ML-r2SCAN on a learned potential's paths gives Mg migration by the vacancy mechanism in MgSi2S5 (Cmcm) (charge: 2, path: the easiest) a migration barrier of 0.86 eV.
ML-HSE06 on a learned potential's paths gives Mo migration by the vacancy mechanism in CrMoF6 (R-3) (charge: 2, path: the easiest) a migration barrier of 2.00 eV.
ML-r2SCAN+U on a learned potential's paths predicts that vacancy-mediated O self-diffusion in Ca5Cr3O12Cl (#173) (ion charge: 2, path: the easiest) has a migration barrier of 0.55 eV.
ML-HSE06 on a learned potential's paths gives Bi migration by the vacancy mechanism in CsBiS2 (C2/c) (charge: 1, path: the easiest) a migration barrier of 0.69 eV.
ML-r2SCAN on a learned potential's paths predicts that migration of the Mo interstitial in NbVWMo3 (#11) (path: the easiest) has a migration barrier of 0.40 eV.
ML-r2SCAN on a learned potential's paths predicts that S migration by the vacancy mechanism in NiRh2S4 (Fd-3m) (path: the easiest) has a migration barrier of 1.07 eV.
ML-r2SCAN on a learned potential's paths gives V migration by the interstitial mechanism in Ta12V2CrC9 (I4132) (path: the easiest) a migration barrier of 1.31 eV.
ML-r2SCAN on a learned potential's paths gives migration of the F interstitial in potassium trifluoronickelate (#221) (ion charge: -1, path: the easiest) a migration barrier of 0.20 eV.
ML-HSE06 on a learned potential's paths gives vacancy-mediated K self-diffusion in K4Na2Ta3Nb3O18 (#146) (ion charge: 1, path: the easiest) a migration barrier of 1.53 eV.
ML-r2SCAN on a learned potential's paths predicts that Ca migration by the vacancy mechanism in Sr2CaWN4 (Fddd) (charge: 2, path: the easiest) has a migration barrier of 2.44 eV.
ML-HSE06 on a learned potential's paths gives migration of the Ca interstitial in burnt lime (#225) (ion charge: 2, path: the easiest) a migration barrier of 0.76 eV.
ML-r2SCAN on a learned potential's paths predicts that N migration by the vacancy mechanism in ZrMoN2 (R-3m) (path: the easiest) has a migration barrier of 2.02 eV.
ML-r2SCAN on a learned potential's paths gives migration of the Nd interstitial in Nd2Si3O9 (#156) (ion charge: 2, path: the easiest) a migration barrier of 2.32 eV.
ML-r2SCAN+rVV10 on a learned potential's paths gives migration of the Ba interstitial in Ba12CoNb5 (#12) (path: the easiest) a migration barrier of 0.30 eV.
ML-r2SCAN on a learned potential's paths gives migration of the Sc interstitial in Sc3MgAg2 (#123) (path: the easiest) a migration barrier of 0.36 eV.
ML-HSE06 on a learned potential's paths predicts that vacancy-mediated N self-diffusion in MgHf7O6N6 (#205) (ion charge: 2, path: the easiest) has a migration barrier of 2.02 eV.
ML-r2SCAN on a learned potential's paths gives migration of the In interstitial in Y3BiIn4 (#123) (path: the easiest) a migration barrier of 0.32 eV.
ML-HSE06 on a learned potential's paths gives migration of the Ag interstitial in Ag2MgSiTe4 (#121) (ion charge: 1, path: the easiest) a migration barrier of 0.22 eV.
ML-HSE06 on a learned potential's paths predicts that vacancy-mediated Pt self-diffusion in Ba3PtAl10O20 (#12) (ion charge: 2, path: the easiest) has a migration barrier of 3.18 eV.
ML-r2SCAN on a learned potential's paths predicts that N migration by the vacancy mechanism in C10H8N4O2 (P-1) (charge: 2, path: the easiest) has a migration barrier of 1.00 eV.
ML-r2SCAN on a learned potential's paths predicts that Ag migration by the vacancy mechanism in Cu5Ni4Ag5Pt6 (Pm) (path: the easiest) has a migration barrier of 0.59 eV.
ML-HSE06 on a learned potential's paths gives vacancy-mediated O self-diffusion in cubic Zn2Ti3O8 (ion charge: -2, path: the easiest) a migration barrier of 0.91 eV.
ML-HSE06 on a learned potential's paths gives Se migration by the vacancy mechanism in Ca2TiGa6Se5 (Pbcm) (charge: 1, path: the easiest) a migration barrier of 1.36 eV.
ML-r2SCAN+rVV10 on a learned potential's paths predicts that vacancy-mediated Tl self-diffusion in TlHg5F11 (#12) (ion charge: 1, path: the easiest) has a migration barrier of 1.49 eV.